Machine-learned estimates follow: all values approximate what the named method would give, and none is a calculation or measurement. Some random noise has been added.

At the estimated HSE06 level, the E_bind (> 0 is attractive) for neutral defects for Ta_i–Ca_Ga in cubic gallium monoarsenide is about 1.8 eV.
Turning to the As_Zr–V_Si center in zircon-type ZrSiO4, the estimated HSE06 association energy (positive means attraction) for neutral defects amounts to 5.3 eV.
Estimated r2SCAN | the Na/Ge(111) heterointerface hosting substitutional Al (remark: an idealized interface) | segregation energy per atom (most stable interface position minus a position inside the semiconductor) | about 0.3 eV
In the case of a single C interstitial located at the Ge(110)/La (fcc) boundary (remark: an idealized interface), the segregation energy per atom (most stable interface position minus a position inside the semiconductor) from estimated r2SCAN is -2.6 eV.
If estimated r2SCAN is used for substitutional Sb at the Re/SiGe(110) interface (remark: an idealized interface), the resulting dopant segregation energy (best interface site relative to the semiconductor interior, negative if the interface is preferred) is -0.9 eV.
In the estimated HSE06 description of an extra W atom between lattice sites held at a complex of one vacancy and two As on adjoining lattice sites in Si (silicon), the trapping energy (energy released when the neutral cluster binds one more neutral interstitial) is 2.80 eV.
With estimated HSE06, the pair binding energy (neutral defects, energy released on pairing) for interstitial Cu next to interstitial Mn in HfZrO4 (Pc, an ordered alloy) is 0.3 eV.
Next is Sr on Si's site next to interstitial Mo in diamond cubic Si (Fd-3m), where estimated HSE06 puts the complex binding energy for neutral defects (isolated defects minus complex) at 2.72 eV.
Note that the estimated r2SCAN interface segregation energy (lowest-energy interface site minus semiconductor bulk site) for substitutional Be on the Si site at the interface that SiGe(001) forms with Ag (remark: an idealized interface) is -0.5 eV.
Modelling the Si_Ge substitutional defect at the interface that Ge(001) forms with FeGe (remark: an idealized interface) with estimated r2SCAN, one finds that the segregation energy per atom (most stable interface position minus a position inside the semiconductor) is 0.01 eV.
The estimated r2SCAN+rVV10 prediction for the relaxed interfacial work of separation of the interface between W(110) and Ti-terminated Ti5Si3(0001) containing 8.4 C atoms per square nanometre (remark: this method has passed no lab check, and failed one on pairs that react) is 4.1 J/m2.
For a system consisting of Ru(0001) deposited over 2.7e14 atoms/cm² of Si on C-terminated WC(0001) (remark: this method has passed no lab check, and failed one on pairs that react), the estimated r2SCAN+rVV10 impurity-modified work of separation is 4.0 J/m2.
Density functional theory with estimated HSE06 puts the binding energy E$_b$ for neutral defects (energy cost of separating the pair) for a Bi$_\text{La}$-Mn$_\text{i}$ pair in rhombohedral LaAlO$_3$ (R$\bar{3}$c, No. 167) at about 1.53 eV.
Based on estimated HSE06, the binding energy E_b (neutral defects, positive if bound) for a Pt substitutional on Ge next to a B substitutional on Ge in zinc-blende SiGe (modeled as an ordered alloy) is estimated at 0.1 eV.
